Approximate values from a learned model for real and hypothetical materials (not calculations).

Crystal; Symmetry; Theory; Remark; Result
Na4ZnAs2; R-3m; ML-HSE06+D3; -; energy of formation -0.49 eV/atom
AlAg2BS4; I-4; ML-HSE06 with spin-orbit coupling where it matters, over all directions; -; mean electron mass 0.28 m_e
Si21.7La9.6Ta3.1O65.6 glass; -; ML-hybrid DFT (HSE06); a learned potential made the glass; predicted gap with tail states 5.60 eV
amorphous As57Si12Se16S15; -; ML-r2SCAN+D3; a learned potential made the glass; formation energy -0.08 eV/atom
amorphous S17Ge37Se40Te6; -; ML-r2SCAN+rVV10; a learned potential made the glass; density 4.16 g/cm³
K8Ba3CuMg4P8O32; P-1; ML-DFT (r2SCAN); -; predicted band gap 1.57 eV
HfBa2Te4; P21/m; ML-hybrid DFT (HSE06); -; predicted band gap 2.13 eV
MgS0.4375Te0.5625/In0.25Al0.75Sb on InAs(001); -; ML-HSE06 + SOC; this method failed a lab check; electron barrier from the first layer into the second 0.01 eV
interface of Ge with AlGaAs (43.75% Al) (substrate: Ge(001)); -; ML-HSE06 + SOC; this method failed a lab check; electron barrier from the first layer into the second 0.26 eV
GeIF3(001) surface; Cmce; ML-r2SCAN+rVV10; -; ionization energy 7.35 eV
SnRb2As2; Ibam; ML-r2SCAN+rVV10; -; hole mass 1.28 m_e
Pt3TiHf3; P42/n; ML-DFT (r2SCAN); -; bulk modulus 176 GPa
LaIr5 on AlN(10-10); -; ML-DFT (r2SCAN); -; interface energy 1.32 J/m²
monolayer PtS2 on VTe2; -; ML-r2SCAN+rVV10 with HSE06 band edges; this method failed a lab check; electron barrier 0.74 eV
InP(110) contacted by TiCu2Al; -; ML-DFT (r2SCAN); -; interface energy 0.70 J/m²
Ni4ThAs4; P21/m; ML-r2SCAN+rVV10; -; predicted band gap 0.00 eV